Machine-learning estimates, not calculations

With ML-estimated r2SCAN+rVV10, we obtain for R-3m B6O (0001)/R-3m SmSI (0001) a separation work of 0.49 J m-2.
Calculations on P4/mmm MnGa(001) on F-43m GaSb(111)A with ML-estimated r2SCAN+rVV10 (remark: this method failed a lab check: work of separation) yield a separation work of 2.28 J m-2.
With ML-estimated r2SCAN+rVV10, we obtain for Fm-3m Au (110)/Cmcm Fe3Al2Si4 (010) a separation work of 3.01 J m-2.
Calculations on P4/mbm Nb3B2 (100)/I4/mmm Pr2O2Te (101) with ML-estimated r2SCAN+rVV10 (remark: this method failed a lab check: work of separation) yield a separation work of 1.71 J m-2.
With ML-estimated r2SCAN+rVV10, we obtain for I4/m Ti4O5 (100)/I41md NbP (101) a separation work of 2.58 J m-2.
Calculations on Fm-3m NaF(100) on Pca21 HfO2(110) with ML-estimated r2SCAN+rVV10 yield a separation work of 1.07 J m-2.
Calculations on Al(001) on Si3N4(0001) (α-silicon nitride structure) with ML-estimated r2SCAN+rVV10 (remark: this method failed its lab check) yield an ideal work of separation (W_sep) of 2.03 J m-2.
With ML-estimated r2SCAN+rVV10, we obtain for Fm-3m ScAs (100)/Aem2 Bi2TeO5 (100) (remark: this method failed a lab check: work of separation) a separation work of 0.94 J m-2.
With ML-estimated r2SCAN+rVV10, we obtain for Pa-3 PdSb2(100) on P42/ncm AuBr(001) (remark: this method failed a lab check: work of separation) a separation work of 0.31 J m-2.
Calculations on R-3m PdCoO2 (01-12)/F-43m BeTe (110) with ML-estimated r2SCAN+rVV10 (remark: this method failed a lab check: work of separation) yield a separation work of 0.98 J m-2.
With ML-estimated r2SCAN+rVV10, we obtain for the HfN (110) (rock salt type)–Sr (001) interface (remark: this method has passed no lab check, and failed one on pairs that react) an ideal work of separation (W_sep) of 2.22 J m-2.
With ML-estimated r2SCAN+rVV10, we obtain for P63/mcm Zr5Al3C (10-10)/Pbcn FeAl3Si2 (001) a separation work of 2.94 J m-2.
Calculations on Fm-3m Au(111) on Pbcn Mo2C(111) with ML-estimated r2SCAN+rVV10 yield a separation work of 3.15 J m-2.
With ML-estimated r2SCAN+rVV10, we obtain for Cmcm CaAg(001) on P4/nmm PrOCl(001) (remark: this method failed a lab check: work of separation) a separation work of 0.48 J m-2.
With ML-estimated r2SCAN+rVV10, we obtain for the LiTaO3 (11−20) (lithium niobate type)–Al (001) interface (remark: this method failed a lab check: a work of adhesion's change between two substrates) an ideal work of separation (W_sep) of 1.17 J m-2.
Calculations on Pm-3m LuPd(100) on P42/mmc PtS(101) with ML-estimated r2SCAN+rVV10 (remark: this method failed a lab check: work of separation) yield a separation work of 3.8 J m-2.